rhombohedral B22P4S3 (R-3m), neutral vacancy on the S sublattice, in the sulfur-rich limit
functional: ML-r²SCAN
defect formation energy: 4.93 eV

hexagonal TlNbMo2Se6 (P-62m), neutral vacancy on the Se sublattice, in the selenium-rich limit
functional: ML-r²SCAN
defect formation energy: 2.99 eV

tetragonal Li2BeSiO4 (lithium beryllium silicate) (I-4), neutral vacancy on the O sublattice, in the oxygen-rich limit
functional: ML-r²SCAN
defect formation energy: 6.68 eV

monoclinic Sn(CO3)2 (tin(IV) carbonate) (P2_1/c), neutral vacancy on the O sublattice, in the oxygen-rich limit
functional: ML-r²SCAN
defect formation energy: 3.85 eV

tetragonal Fe3Co4Ga (P4/mmm), neutral vacancy on the Ga sublattice, in the gallium-rich limit
functional: ML-r²SCAN
defect formation energy: 2.84 eV

monoclinic SiN3 (P2_1/m), neutral vacancy on the N sublattice, in the nitrogen-rich limit
functional: ML-r2SCAN+rVV10
defect formation energy: 0.95 eV

Mo6Co6C (Fd-3m), neutral C vacancy, C-rich
functional: ML-r²SCAN
defect formation energy: 1.71 eV

orthorhombic LaZn5 (Cmcm), neutral vacancy on the Zn sublattice, in the zinc-rich limit
functional: ML-r²SCAN
defect formation energy: 0.96 eV

trigonal Cr2CS2 (P-3m1), neutral vacancy on the Cr sublattice, in the chromium-rich limit
functional: ML-r2SCAN+rVV10
defect formation energy: 4.04 eV

monoclinic Zn3Be4O7 (P2_1), neutral vacancy on the O sublattice, in the oxygen-rich limit
functional: ML-HSE
defect formation energy: 5.12 eV

Sr2PdIn2 (C2/m), neutral Sr vacancy, Sr-rich
functional: ML-r²SCAN
defect formation energy: 2.21 eV

Ta8Cr9Sn3N4 (P-4m2), neutral N vacancy, N-rich
functional: ML-r²SCAN
defect formation energy: 3.06 eV

Pt3In2Ga2 (P-31m), neutral Ga vacancy, Ga-rich
functional: ML-r²SCAN
defect formation energy: 1.63 eV

Sn5Ir3Te14 (Fmm2), neutral Te vacancy, Te-rich
functional: ML-r²SCAN
defect formation energy: 1.04 eV

TbMnMo5S8 (P1), neutral Tb vacancy, Tb-rich
functional: ML-r²SCAN
defect formation energy: 5.52 eV

Ba3Al2As4 (C2/c), neutral Al vacancy, Al-rich
functional: ML-r2SCAN+rVV10
defect formation energy: 3.52 eV

rhombohedral Ca3Mg2Cu7 (R-3m), neutral vacancy on the Cu sublattice, in the copper-rich limit
functional: ML-r²SCAN
defect formation energy: 0.74 eV

tetragonal Sr2LaAgF8 (I4/mmm), neutral vacancy on the Sr sublattice, in the strontium-rich limit
functional: ML-r²SCAN
defect formation energy: 10.58 eV

Ta3B2 (P4/mbm), neutral B vacancy, B-rich
functional: ML-r²SCAN
defect formation energy: 3.42 eV

Li7TaO6 (R3), neutral O vacancy, O-rich
functional: ML-r²SCAN
defect formation energy: 7.08 eV

orthorhombic BaMgF4 (barium magnesium fluoride) (Cmc2_1), neutral vacancy on the Ba sublattice, in the barium-rich limit
functional: ML-r2SCAN+U
defect formation energy: 14.85 eV

monoclinic NaHg2ScSe2S2 (Cm), neutral vacancy on the Se sublattice, in the selenium-rich limit
functional: ML-r2SCAN+rVV10
defect formation energy: 1.29 eV

BaAl4O7 (C2/c), neutral Ba vacancy, Ba-rich
functional: ML-r²SCAN
defect formation energy: 10.94 eV

orthorhombic Cs2Cu3Se4 (Ibam), neutral vacancy on the Se sublattice, in the selenium-rich limit
functional: ML-r²SCAN
defect formation energy: 1.22 eV